Machine-learning estimates, not calculations

* alpha-quartz SiO2 in P3221, complex of O substituting for Si and a missing Si atom: ML-HSE06 complex binding energy for total charge -1 2.46 eV
* polar orthorhombic HfO2, Mn on Hf's site next to interstitial Cu: ML-estimated HSE06 (remark: shallow levels aren't counted) ε(0/-1) above the valence band maximum 3.05 eV
* monoclinic ZrO2, Ta_Zr-C_i complex: ML-estimated HSE06 (remark: shallow levels aren't counted) transition level for +5/+2 relative to the VBM 2.62 eV
* β-Ga2O3, nearest-neighbour configuration of Se substituting for O and N at an interstitial site: estimated HSE06 binding energy (positive if they attract) (Fermi level at mid-gap) -0.04 eV
* 4H-SiC in P63mc, F occupying one C site and the Y-on-C substitution on neighbouring sites: estimated HSE06 pair binding energy at total charge +1 2.18 eV
* sapphire (Al2O3), first-neighbour pair formed by Sr substituting for Al and the P-on-O substitution: estimated HSE06 energy released by the reaction P_O(0) + Sr_Al(-1) → P_O–Sr_Al(-1) 0.38 eV
* Sc2O3 in Ia-3, migration of interstitial Hf, bixbyite, charge +2: estimated r2SCAN long-range migration barrier 2.07 eV
* wurtzite AlN, Sc-on-Al substitution paired with an interstitial C atom at nearest-neighbour distance: ML-predicted HSE06 binding energy (positive if they attract) (Sc_Al(0) + C_i(+4) → Sc_Al–C_i(+4)) 0.17 eV
* ZnTe in F-43m, single N atom replacing Te and a single W atom replacing Zn side by side: estimated HSE06 (remark: shallow levels aren't counted) transition level above valence band (0/-1) 1.33 eV
* silicon, interstitial fluorine next to a Li_i interstitial: ML-estimated HSE06 binding energy (attraction positive) for F_i(+1) + Li_i(+1) → F_i–Li_i(+2) -0.14 eV
* InP in F-43m, Sr in interstitial configuration [+2], zinc-blende: ML-HSE06 energy barrier for diffusion (excluding formation) 1.38 eV
* diamond-cubic germanium in Fd3̄m, complex formed by interstitial sodium and interstitial vanadium: estimated HSE06 hybrid DFT pair binding energy (positive = bound) for EF at the CBM 0.47 eV